Estimates for ideal, clean interfaces

## NiB (110)/RbErS$_{2}$ (0001) interface
surrogate r2SCAN+rVV10 results
remark: this method failed a lab check: work of separation
work of separation: 0.44 J/m²

## Ru$_{4}$Si$_{3}$ (001)/BaS$_{3}$ (100) interface
surrogate r2SCAN+rVV10 results
remark: this method failed a lab check: work of separation
work of separation: 1.79 J/m²

## Ba$_{3}$TiS$_{5}$ (001)/MgSiAs$_{2}$ (001) interface
surrogate r2SCAN+rVV10 results
work of separation: 1.21 J/m²

## Sr$_{2}$TiO$_{4}$ (001)/KMgH$_{3}$ (110) interface
surrogate r2SCAN+rVV10 results
work of separation: 0.46 J/m²

## Pt (111)/HoRh (100) interface
surrogate r2SCAN+rVV10 results
work of separation: 4.5 J/m²

## Mo$_{3}$Te$_{4}$ (11$\bar{2}$0)/In (001) interface
surrogate r2SCAN+rVV10 results
work of separation: 0.99 J/m²

## TaN (11$\bar{2}$0) [P$\bar{6}$m2]/ThN (100) interface
surrogate r2SCAN+rVV10 results
work of separation: 2.46 J/m²

## SrGa$_{4}$ (112)/Pd$_{3}$Sn (100) interface
surrogate r2SCAN+rVV10 results
work of separation: 3.15 J/m²

## bcc W (100)/CaBr$_{2}$ (010) interface
surrogate r2SCAN+rVV10 results
remark: this method failed a lab check: work of separation
work of separation: 0.84 J/m²

## Co$_{2}$Al$_{9}$ (001)/PrMg$_{2}$ (100) interface
surrogate r2SCAN+rVV10 results
work of separation: 2.72 J/m²

## Ba$_{3}$As$_{2}$O$_{8}$ (01$\bar{1}$2)/ZnSe (110) interface
surrogate r2SCAN+rVV10 results
work of separation: 0.87 J/m²

## SrPd$_{2}$ (111)/Cr$_{3}$Si (111) interface
surrogate r2SCAN+rVV10 results
work of separation: 2.64 J/m²

## YPt$_{3}$ (100)/V (100) interface
surrogate r2SCAN+rVV10 results
work of separation: 6.53 J/m²

## Nb$_{3}$Sn (100)/ZrSi (111) interface
surrogate r2SCAN+rVV10 results
work of separation: 3.09 J/m²

## V$_{2}$AlC (0001)/Mn$_{3}$Ga (001) interface
surrogate r2SCAN+rVV10 results
work of separation: 4.38 J/m²

## P63/mmc Ru(10-10) on Fm-3m HfC(100)
surrogate r2SCAN+rVV10 results
work of separation: 3.59 J/m²

## W$_{2}$B (101)/Cu$_{6}$Sn$_{5}$ (001) interface
surrogate r2SCAN+rVV10 results
work of separation: 3.56 J/m²

## BaMg$_{2}$Sb$_{2}$ (10$\bar{1}$1)/Ca$_{2}$Ge (100) interface
surrogate r2SCAN+rVV10 results
work of separation: 0.95 J/m²

## MoGe$_{2}$ (101)/NaN$_{3}$ (01$\bar{1}$2) interface
surrogate r2SCAN+rVV10 results
remark: this method failed a lab check: work of separation
work of separation: 0.79 J/m²

## Pbcn Mo2C(101) on Cmcm CsCuO(010)
surrogate r2SCAN+rVV10 results
remark: this method failed a lab check: work of separation
work of separation: 1.28 J/m²

## P63/mmc PdTe(0001) on Imm2 Cu2GeTe3(101)
surrogate r2SCAN+rVV10 results
work of separation: 1.43 J/m²

## bcc W (100)/RbIO$_{3}$ (11$\bar{2}$0) interface
surrogate r2SCAN+rVV10 results
remark: this method failed a lab check: work of separation
work of separation: 4.16 J/m²

## CuAl$_{2}$ (211)/Ru (10$\bar{1}$0) interface
surrogate r2SCAN+rVV10 results
work of separation: 4.56 J/m²

## Pnma SrRuO3(010) on Fm-3m BaTe(100)
surrogate r2SCAN+rVV10 results
remark: this method failed a lab check: work of separation
work of separation: 0.99 J/m²

## ZnRh$_{2}$O$_{4}$ (110)/CrSi$_{2}$ (10$\bar{1}$0) interface
surrogate r2SCAN+rVV10 results
work of separation: 4.31 J/m²

## Fm-3m Pd(110) on P-3m1 Ag2F(01-11)
surrogate r2SCAN+rVV10 results
work of separation: 2.04 J/m²

## Au (001) bonded to LaB$_{6}$ (111) (calcium hexaboride type)
surrogate r2SCAN+rVV10 results
remark: this method has passed no lab check, and failed one on pairs that react
work of separation: 1.78 J/m²

## NbGa$_{3}$ (001)/CdP$_{2}$ (100) interface
surrogate r2SCAN+rVV10 results
remark: this method failed a lab check: work of separation
work of separation: 1.43 J/m²

## YCu$_{5}$ (10$\bar{1}$0)/LaOCl (001) interface
surrogate r2SCAN+rVV10 results
remark: this method failed a lab check: work of separation
work of separation: 0.64 J/m²

## Pn-3m Ag2O(110) on F-43m AlAs(110)
surrogate r2SCAN+rVV10 results
work of separation: 2.21 J/m²

## SrPd$_{5}$ (10$\bar{1}$0)/MoP (10$\bar{1}$1) interface
surrogate r2SCAN+rVV10 results
work of separation: 3.46 J/m²

## Sr (10$\bar{1}$1)/Ti$_{9}$Se$_{2}$ (010) interface
surrogate r2SCAN+rVV10 results
work of separation: 1.4 J/m²